These calculated values have been blurred a little, so none is exact.

The approximate r2SCAN+rVV10 with HSE06 band edges functional places the Schottky barrier to the conduction band for WN(0001) on a GeS(100) substrate (remark: this method failed a lab check: a barrier's change between two metals on one substrate) at about 1.09 eV.
The approximate r2SCAN with HSE06 band edges data give the Schottky barrier to the conduction band for CoPt3 on 3C-SiC(001) (remark: this method failed its lab check) as about 0.56 eV.
The approximate r2SCAN+rVV10 with HSE06 band edges functional places the Schottky barrier to the conduction band for HfIr₃(111) on a Sc₂O₂S(0001) substrate (remark: this method failed a lab check: a barrier's change between two metals on one substrate) at 1.1 eV.
Q: What is the approximate r2SCAN+rVV10 with HSE06 band edges Schottky barrier to the conduction band for Fm-3m Cu(100) on Pbca PdSe2(001) (remark: this method failed a lab check: a barrier's change between two metals on one substrate)? A: about 0.34 eV.
At the approximate r2SCAN+rVV10 with HSE06 band edges level, the Schottky barrier to the conduction band for the Pt(111)/CaWO₄(112) interface is 2.75 eV.
If approximate r2SCAN with HSE06 band edges is used for TiSi2 on AlSb(001) (remark: this method failed a lab check: a barrier's change between two contacts on one III–V crystal; this method failed a lab check: a barrier's change between two nitrides or other such compounds on Si or Ge), the resulting Schottky barrier to the conduction band is 0.93 eV.
The short answer is that the approximate r2SCAN+rVV10 with HSE06 band edges Schottky barrier to the conduction band for Pb(111) on LaAlO3(10−14) (rhombohedral perovskite structure) is about 2.11 eV.
The value we adopt for the approximate r2SCAN with HSE06 band edges Schottky barrier to the conduction band of a VPd₂/6H-SiC(000-1) stack (remark: this method failed its lab check) is 0.82 eV.
The approximate r2SCAN with HSE06 band edges functional places the Schottky barrier to the conduction band for Ta2Ni on α-Ga2O3(0001) (remark: this method failed its lab check) at about 0.26 eV.
With exchange and correlation described by approximate r2SCAN with HSE06 band edges, the Schottky barrier to the conduction band for a Zr₃In/AlN(000-1) stack (remark: this method failed its lab check) is about 0.24 eV.
In the case of TiAl(101) on a SrCu₂O₂(100) substrate (remark: this method failed a lab check: a barrier's change between two metals on one substrate), the Schottky barrier to the conduction band from approximate r2SCAN+rVV10 with HSE06 band edges is 1.03 eV.
For the Schottky barrier to the conduction band of Nb5Si3 on Ge(111), approximate r2SCAN with HSE06 band edges yields 0.3 eV.
The Schottky barrier to the conduction band for ErAs(100) on a PbS(100) substrate (remark: this method failed a lab check: a barrier's change between two metals on one substrate; 4f levels left out), according to approximate r2SCAN+rVV10 with HSE06 band edges, is 0.4 eV.
The value we adopt for the approximate r2SCAN with HSE06 band edges Schottky barrier to the conduction band of a CaBi₂/3C-SiC(100) stack (remark: this method failed its lab check) is -0.23 eV.
